# Machine-learning estimates for real and hypothetical materials

Compound	Space group	Theory	Magnetic moment [μ_B/atom]
InNi2Al2	P4/mbm	ML-r²SCAN	0.000
Pd3Cu2Zr6Se12S	P3m1	ML-r²SCAN	0.000